Surrogate-model predictions for known or invented materials:

cubic TiMo (space group Pm-3m), (110) surface plane; ML-DFT-r2SCAN; work function 4.54 eV
amorphous Ba0.39S0.35Se0.26; ML-r²SCAN+rVV10 (remark: a learned potential made the glass); formation energy per atom (E_form) -1.65 eV atom⁻¹